Rough figures, taken from calculations and perturbed at random

The scandium-titanium pair (ScZr–TiZr) in monoclinic ZrO₂ was studied in approximate HSE06, where its (0/-1) CTL below the CBM equals 4.77 eV.